Estimates, from a fitted model

Columns: ML-estimated polycrystalline bulk modulus [gigapascals]; ML-estimated Debye temperature θ_D [kelvins]
PtCo2: 221 350
Co4Fe4MnCaO13: 185 530
SbReCr2O8: 176 530
BaZnO3: 97 330
GaSi: 73 390
Ag0.76Ge0.24: 97 220
MnBr (#225): 27.0 190
DyI4: 13.1 110